Estimated by a model fitted to DFT

At the estimated HSE06 level, Ge interstitial carrying total charge +1 in BN (space group F-43m) (zinc-blende) shows a migration energy of 2.29 eV.